Output of a DFT surrogate for known or invented materials.

With ML-DFT-r2SCAN, we obtain for potassium pentafluoroaluminate(2 1 1) surface (space group P4/mmm) (from the bulk band edges) an ionization potential of 7.73 eV. With ML-DFT-HSE06, we obtain for Ca6MnN5(10-12) surface (space group P6_3/mcm) (from the bulk band edges) an ionization potential of 2.83 eV. Calculations on La3WN5(1 0 0) surface (space group I4/mcm) (from the bulk band edges) with ML-DFT-HSE06 yield an ionization potential of 2.28 eV. With ML-r2SCAN+U, we obtain for CeCuB3O7(2 2 1) surface (space group Cmme) (from the bulk band edges) an ionization potential of 5.68 eV. With ML-DFT-HSE06, we obtain for the (010) surface of Mn2CrTaO6 (space group P21/c) (from the bulk band edges) an ionization potential of 6.42 eV. With ML-DFT-r2SCAN, we obtain for the (001) surface of Sr3Al2S6 (space group C2/c) (from the bulk band edges) an ionization potential of 5.49 eV. With ML-DFT-r2SCAN, we obtain for zinc oxide(1 0 0) surface (space group P4_2/mmc) (from the bulk band edges) an ionization potential of 5.82 eV. With ML-r2SCAN+rVV10, we obtain for the (10-1) surface of N9H7NaO7 (space group P-1) (from the bulk band edges) an ionization potential of 6.45 eV. Calculations on Gd2OTe2(1 0 0) surface (space group Pnma) (from the bulk band edges) with ML-DFT-HSE06 yield an ionization potential of 5.00 eV. Calculations on Li3AlS3(0 0 1) surface (space group P2_1/c) (from the bulk band edges) with ML-DFT-HSE06 yield an ionization potential of 6.45 eV. With ML-DFT-r2SCAN, we obtain for C14H14OSe(0 0 1) surface (space group P-1) (from the bulk band edges) an ionization potential of 4.97 eV. Calculations on ZnInON(11-20) surface (space group P3m1) (from the bulk band edges) with ML-DFT-r2SCAN yield an ionization potential of 5.41 eV. Calculations on the (010) surface of Y3GaO6 (space group Cmc21) (from the bulk band edges) with ML-DFT-HSE06 yield an ionization potential of 7.92 eV. With ML-r2SCAN+U, we obtain for BeFeO2(0 0 1) surface (space group P-42_1m) (from the bulk band edges) an ionization potential of 4.31 eV. With ML-DFT-HSE06, we obtain for C14H12N4(1 0 0) surface (space group P-1) (from the bulk band edges) an ionization potential of 5.55 eV. With ML-DFT-r2SCAN, we obtain for the (100) surface of ZnGaGeN3 (space group Pna21) (from the bulk band edges) an ionization potential of 6.13 eV. With ML-DFT-HSE06, we obtain for NbFeRuGa(1 1 0) surface (space group F-43m) (from the bulk band edges) an ionization potential of 4.51 eV. With ML-r2SCAN+rVV10, we obtain for CsRbPo3S7(0 1 0) surface (space group Pm) (from the bulk band edges) an ionization potential of 5.23 eV. With ML-r2SCAN+U, we obtain for NaSi2InO6(1 1 1) surface (space group Cc) (from the bulk band edges) an ionization potential of 7.28 eV. Calculations on CuMgAlO3(11-20) surface (space group R3m) (from the bulk band edges) with ML-DFT-HSE06 yield an ionization potential of 4.80 eV. With ML-DFT-r2SCAN, we obtain for BaSi(PO4)2(1 1 -2) surface (space group C2/m) (from the bulk band edges) an ionization potential of 8.04 eV. Calculations on C-type terbium(III) oxide(1 1 1) surface (from the bulk band edges) with ML-DFT-r2SCAN (remark: 4f levels left out) yield an ionization potential of 6.12 eV. With ML-DFT-r2SCAN, we obtain for NiIrF6(01-12) surface (space group R-3) (from the bulk band edges) an ionization potential of 7.55 eV. Calculations on Li3Gd5Ag2Te10(0 1 0) surface (space group C2/m) (from the bulk band edges) with ML-DFT-HSE06 yield an ionization potential of 5.08 eV. With ML-DFT-r2SCAN, we obtain for the (110) surface of SrCa2Mg6P6 (space group C2/c) (from the bulk band edges) an ionization potential of 3.84 eV. With ML-DFT-r2SCAN, we obtain for CsAsTeO6(0001) surface (space group P312) (from the bulk band edges) an ionization potential of 5.09 eV. With ML-DFT-HSE06, we obtain for the (100) surface of Ba(NH3)(CH4)2 (space group Pnma) (from the bulk band edges) an ionization potential of 6.34 eV. Calculations on C11H14N4(0 1 0) surface (space group P-1) (from the bulk band edges) with ML-DFT-r2SCAN yield an ionization potential of 5.05 eV. Calculations on the (010) surface of CoNbO4 (space group C2/m) (from the bulk band edges) with ML-DFT-HSE06 yield an ionization potential of 7.77 eV. With ML-DFT-HSE06, we obtain for Ca2NI(0001) surface (space group R-3m) (from the bulk band edges) an ionization potential of 6.21 eV. Calculations on thallium(III) fluoride(21-31) surface (space group R-3c) (from the bulk band edges) with ML-r2SCAN+U yield an ionization potential of 10.47 eV. Calculations on BaGa2Sb2(2 0 1) surface (space group Pnma) (from the bulk band edges) with ML-DFT-HSE06 yield an ionization potential of 3.82 eV.